* Li11SrMo6O24 [P1]: ML-HSE06 hybrid DFT mean atomic volume 13.0 A^3/atom
* CsFe3(SeO3)2H6 [P-3m1]: ML-r2SCAN+U fractional change in magnetic moment per fractional change in volume 0.04